Estimates, from a fitted model

For each compound: ML-estimated volume per atom V₀ [Å³]; ML-estimated bulk modulus [gigapascals]
Cs2Tl3RuI9: 42.6 11
KNa2TlO2: 18.98 32
ZnI2N4O12: 14.45 19
cubic Li3AlAs3NO9 (space group P213): 12.35 55
C13Cs4Fe2N13Rb2: 20.8 24
In2Pb2O7: 12.94 170
MgEr2O4: 13.15 140
Ta6Cl11: 22.4 29
Mn2GeS2Se2: 22.3 46
Nd8Bi2O15: 16.03 120
HoEu: 40.4 17
Na2Gd4Cl9O2: 21.9 45
Ag13RuO6: 15.15 100
Sr4Cr6O13: 12.66 130
Li2H6PtO6: 7.91 56
CsSiP2O7F0.99Cl0.01: 14.60 40